ML-r2SCAN meta-GGA predicts that Ca2NiCu3Sb4 (P-4m2) has a mean interband ε2 from 800 to 2500 nm of 22.

ML-r2SCAN meta-GGA predicts that Pd3InAu4 (I4/mmm) has a mean interband ε2 from 800 to 2500 nm of 30.

ML-r2SCAN meta-GGA predicts that AgGaNi (I4mm) has a mean interband ε2 from 800 to 2500 nm of 20.

ML-r2SCAN meta-GGA gives Ba2PdPt (P-3m1) a mean interband ε2 from 800 to 2500 nm of 20.

ML-r2SCAN meta-GGA predicts that V2ZnAl (P4/mmm) has a mean interband ε2 from 800 to 2500 nm of 17.

ML-r2SCAN meta-GGA predicts that GdZn3 (Pnma) has a mean interband ε2 from 800 to 2500 nm of 39.

ML-r2SCAN meta-GGA predicts that Mg4Co3 (Pm-3m) has a mean interband ε2 from 800 to 2500 nm of 33.

ML-r2SCAN meta-GGA gives WRe3N (Pmm2) a mean interband ε2 from 800 to 2500 nm of 30.

ML-r2SCAN meta-GGA predicts that Sc2ZrLu2 (Pm) has a mean interband ε2 from 800 to 2500 nm of 32.

ML-r2SCAN meta-GGA predicts that HIrGa5 (P4/mmm) has a mean interband ε2 from 800 to 2500 nm of 40.

ML-r2SCAN meta-GGA predicts that CrIrPt2 (C2/m) has a mean interband ε2 from 800 to 2500 nm of 71.

ML-r2SCAN meta-GGA gives CaTiAs2 (P4/nmm) a mean interband ε2 from 800 to 2500 nm of 10.